SrSc2TiTe6 (space group P2_1/c) was studied in ML-HSE, where its estimated minimum direct energy gap equals 0.9 eV.
the Sb (0001)–YF3 (010) (β-YF3 structure) interface was studied in ML-r²SCAN+rVV10 (remark: this method failed a lab check), where its Young's contact angle equals 107 degrees.
CaAuInGa (space group Cmc21) was studied in ML-r²SCAN, where its mean imaginary part of the interband dielectric function from 800 to 2500 nm equals 30.
Within ML-r²SCAN, hexagonal CsMgPO4·6H2O is found to have a Debye characteristic temperature of 369 K.
Within ML-r²SCAN, TaInSb (space group P4/nmm) is found to have a N(E_F) of 0.44 per eV per atom.
Cs5VO (space group Immm) was studied in ML-HSE06+D3, where its mean atomic volume equals 47 Å³/atom.
Within ML-r²SCAN, Rb2K4O (space group P-6m2) is found to have an elastic stiffness C11 of 15 GPa.
Sn3TiO8 (space group Immm) was studied in ML-r²SCAN, where its specific heat c_v at 298 K equals 0.42 J/(g K).
Cs5AgP2 (space group P6_3/mmc) was studied in ML-r²SCAN+rVV10, where its energy separation between the two highest valence bands equals 0.03 eV.
Within ML-r²SCAN, EuPd (space group P-3m1) is found to have a magnetic moment per atom of 2.34 μB/atom.
Within ML-r²SCAN, CdInTeO6 (space group P-31c) is found to have a ρ_0 × λ of 37 ×10⁻¹⁶ Ω m².
Within ML-r²SCAN with HSE06 band edges, NbB2 on top of CdTe (110) (remark: this method failed a lab check) is found to have a Schottky barrier height for holes of 1.2 eV.
Within ML-r²SCAN, LaRh6Sn3Sb (space group P-6m2) is found to have a largest principal plasma frequency of 3.3 eV.
Lu5Pt3C (space group P6_3/mcm) was studied in ML-r²SCAN, where its reflectance dip wavelength equals 480 nm.
Within ML-r²SCAN, Ti2TcMn (space group Fm-3m) is found to have an Im ε_inter at ħω = 1 eV of 35.
Within ML-r²SCAN, Lu3GaO6 (space group R-3) is found to have a c-axis electron effective mass of 0.4 m_e.